ML-r²SCAN shifted to the HSE06 gap gives rhombohedral magnesium hexafluorozirconate (MgZrF6) (R-3) a Abbe number of 84.
ML-r²SCAN+rVV10 shifted to the HSE06 gap gives monoclinic C6H10O5 (C2) a Abbe number of 69.
ML-r²SCAN shifted to the HSE06 gap predicts that trigonal BaLu4Ti4O15 (P3c1) has a Abbe number of 29.
ML-r²SCAN+U shifted to the HSE06 gap gives monoclinic V2Cr2O7 (C2/m) a Abbe number of 9.